# A fitted model's guesses for real and hypothetical materials

When HfGe2 (010) grown on Th (110) is calculated with ML-r²SCAN+rVV10, the shortest distance across is 2.93 Å.

We ran ML-r²SCAN+rVV10 on Imma MgB7(010) on Fm-3m YPo(100) and found that its shortest distance across is 2.41 Å.

When Na3P (0001) grown on InSiTe3 (0001) is calculated with ML-r²SCAN+rVV10, the shortest distance across is 3.05 Å.

We ran ML-r²SCAN+rVV10 on InSb (111)A grown on YFeO3 (110) and found that its shortest distance across is 2.15 Å.